an ML model of the study of a defect (r2SCAN, against HSE06's band edges, with one trapped carrier's self-interaction removed) gives the point defect S_P in Na3Ca3AlP4 (P6_3mc, no. 186) (remark: further charges may be stable) a mid-gap defect formation energy in the most favourable chemical-potential limit of 0.54 eV.
ML-r2SCAN with HSE06 band edges predicts that the point defect Sb_i in Li3SbO4 (C2/c, no. 15) (under the most favorable growth conditions for the defect) (remark: further charges may be stable) has a midgap formation energy of 3.14 eV.
ML-r2SCAN with HSE06 band edges gives the point defect Ni_In in orthorhombic InVO4 (under the most favorable growth conditions for the defect) (remark: further charges may be stable) a midgap formation energy of 0.90 eV.
ML-r2SCAN with HSE06 band edges gives the point defect Pd_i in La2WO6 (P2_12_12_1, no. 19) (under the most favorable growth conditions for the defect) (remark: further charges may be stable) a midgap formation energy of 1.76 eV.
ML-r2SCAN with HSE06 band edges gives the point defect Vac_S in ordered WBSe2.75S0.25 (P-3m1, no. 164) (under the most favorable growth conditions for the defect) (remark: further charges may be stable) a midgap formation energy of 2.80 eV.
ML-r2SCAN with HSE06 band edges gives Mg on Y's site in Y2O3 (C2/m) (in the growth that favours it most) (remark: further charges may be stable) a midgap formation energy of 0.03 eV.
an ML model of the study of a defect (r2SCAN, against HSE06's band edges) predicts that interstitial H in LiBaN (P4/nmm) (remark: further charges may be stable) has a mid-gap defect formation energy in the most favourable chemical-potential limit of -0.09 eV.
ML-r2SCAN+rVV10 with HSE06 band edges predicts that the point defect Li_Bi in Al8BiAs7 (F-43m, no. 216) (under the most favorable growth conditions for the defect) (remark: further charges may be stable) has a midgap formation energy of 1.69 eV.
ML-r2SCAN with HSE06 band edges gives the point defect Zr_Sc in ReO3-type ScF3 (under the most favorable growth conditions for the defect) (remark: further charges may be stable) a midgap formation energy of -2.17 eV.
ML-r2SCAN+rVV10 with HSE06 band edges predicts that Mn vacancy in CdMnSe2 (Cm) (in the growth that favours it most) (remark: further charges may be stable) has a midgap formation energy of 1.31 eV.
ML-r2SCAN with HSE06 band edges predicts that the point defect S_O in beta-BeO (under the most favorable growth conditions for the defect) (remark: further charges may be stable) has a midgap formation energy of 3.20 eV.
an ML model of the study of a defect (r2SCAN+rVV10, against HSE06's band edges, with one trapped carrier's self-interaction removed) gives the point defect Au_Pb in Cs2PbO2 (P-1, no. 2) (remark: further charges may be stable) a mid-gap defect formation energy in the most favourable chemical-potential limit of 0.66 eV.
ML-r2SCAN with HSE06 band edges predicts that the point defect Ho_Li in LiCuCO3 (P2_1/c, no. 14) (under the most favorable growth conditions for the defect) (remark: further charges may be stable) has a midgap formation energy of 5.17 eV.
ML-r2SCAN with HSE06 band edges predicts that the point defect Mo_V in V2WO8 (Cm, no. 8) (under the most favorable growth conditions for the defect) (remark: further charges may be stable) has a midgap formation energy of -1.33 eV.
ML-r2SCAN with HSE06 band edges predicts that substitutional vanadium on the Sn site in Sr2GaSnN (P2_1/m, no. 11) (under the most favorable growth conditions for the defect) (remark: further charges may be stable) has a midgap formation energy of 3.34 eV.